Sr6CaZrB6O18 (space group P-1), at 300 K
functional: ML-r2SCAN
lattice thermal conductivity κ_pure of isotopically pure material: 1.5 W/(m K)

La8GaGe5 (space group I-4)
functional: ML-r2SCAN
bare plasma frequency ωpl: 1.3 eV

amorphous Ge40B32C23Al5 oxide
functional: ML-r²SCAN+rVV10
remark: a learned potential made the glass
formation energy E_f: -2.1 eV/atom

Bi2O5S (space group P-1), Pb_Bi
functional: ML-HSE06
remark: further charges may be stable
(-/0) acceptor level above the valence band: 0.6 eV

gallium iridium germanide Ga12IrGe3 (space group P-3m1)
functional: ML-r2SCAN
bare plasma frequency ωpl: 5.4 eV

cesium magnesium iodide CsMgI3 (space group P63/mmc)
functional: ML-HSE06
estimated band-gap energy: 4.2 eV

C3H11N6O3PS2 (space group P-1)
functional: ML-r²SCAN+rVV10
electron effective mass m*: 6 m_0

ordered Cd0.6Zn0.4Te0.2Se0.8 (space group C2), Si_Zn, in the growth that favours it most
functional: ML-r²SCAN+rVV10 with HSE06 band edges
remark: further charges may be stable
defect formation energy at mid-gap: 0.7 eV

copper molybdenum oxide Cu2Mo2O5 (space group Pmm2)
functional: ML-r2SCAN
bare plasma frequency ωpl: 2.4 eV

CuGaTe2(110) grown on RbMnF3(100)
functional: ML-r²SCAN+rVV10
remark: this method failed a lab check
work of separation: 0.4 J/m2

BiYSeS2 (space group P21/c), at 300 K
functional: ML-r²SCAN+rVV10
lattice thermal conductivity κ_pure of isotopically pure material: 2.2 W/(m K)

lithium silver sulfide Li3AgS2 (space group Ibam)
functional: ML-r²SCAN+rVV10
bulk modulus B0: 43 GPa

amorphous Si77Ga23 oxynitride with 71% N
functional: ML-r²SCAN+rVV10
remark: a learned potential made the glass
density (d): 3.3 g/cm3

glassy Sb20Te9Se66S5 (at.%)
functional: ML-r²SCAN+rVV10
remark: a learned potential made the glass
density (d): 4.9 g/cm3

Al0.3125In0.6875As/Mg0.4375Hg0.5625S heterojunction (substrate: AlAs(110))
functional: ML-HSE06 + SOC
remark: this method failed a lab check
Ev(In0.6875Al0.3125As) - Ev(Hg0.5625Mg0.4375S): 1.3 eV

YNi5Ge3 (space group Pnma)
functional: ML-r²SCAN, quasi-harmonic to first order
average linear CTE at 300 K (r2SCAN): 12 ppm/°C

PdGeSe (space group Pnma)
functional: ML-r2SCAN
bare plasma frequency ωpl: 0.8 eV

Co4Si4In (space group I4/mmm)
functional: ML-r2SCAN
bare plasma frequency ωpl: 4.0 eV

Ca2CoAg (space group Immm)
functional: ML-r2SCAN
E_f: 0.0 eV/atom

spinel Co2CdO4, V_Co
functional: ML-HSE06
remark: further charges may be stable
(-/0) acceptor level above the valence band: 1.4 eV

Al5As3O3 (space group Pmm2), As_Al
functional: ML-r²SCAN with HSE06 band edges
remark: further charges may be stable
(0/+) donor level above the valence band: 0.9 eV

ScGeO4H3 (space group R-3)
functional: ML-r²SCAN+rVV10
static dielectric constant ε0: 9

intermetallic Sc20AlIr8Pd3 (space group I4/mmm)
functional: ML-r2SCAN
estimated band-gap energy: 0.0 eV

Sr5Ti2N6 (space group P-1), neutral N vacancy, N-rich
functional: ML-r2SCAN
formation enthalpy: 3.4 eV

rubidium magnesium fluoride RbMgF3 (space group Pm-3m), Li_Mg, in the growth that favours it most
functional: ML-r²SCAN with HSE06 band edges
remark: further charges may be stable
defect formation energy at mid-gap: -1.7 eV

Ni2Si deposited on CdZnTe2(110)
functional: ML-r2SCAN
energy per unit interface area: 1.5 J/m2

amorphous Nb61Sr39 oxide
functional: ML-r²SCAN+rVV10
remark: a learned potential made the glass
density (d): 4.6 g/cm3

ScNiSi deposited on CdTe(110)
functional: ML-r2SCAN
energy per unit interface area: 0.4 J/m2

MoFe2B2 (space group P4/mbm), (100) surface
functional: ML-r2SCAN
E_vac − EF: 4.4 eV

MgF2(110) grown on As2Te3(201)
functional: ML-r²SCAN+rVV10
remark: this method failed a lab check
work of separation: 0.2 J/m2

niobium gallium molybdenum carbide Nb2Ga2Mo2C (space group Cmmm)
functional: ML-r2SCAN
room-temperature resistivity: 46 μΩ-cm

strontium lead sulfide SrPbS2 (space group R-3m), S_i, in the growth that favours it most
functional: ML-r²SCAN with HSE06 band edges
remark: further charges may be stable
defect formation energy at mid-gap: 1.4 eV